Estimated by a model fitted to DFT

{"compound": "bixbyite In2O3", "system": "pair made of indium-site cadmium and indium-site tin", "method": "ML-HSE06", "binding energy (positive if they attract) (Cd_In(-1) + Sn_In(+1) → Cd_In–Sn_In(0)) [eV]": 0.47}